crystal, symmetry, case, theory, remark, transition level ε(−1/0) measured from the VBM [eV]
Ca2Mg2SiGeP8, Immm, P vacancy, ML-HSE06, further charges may be stable, 1.3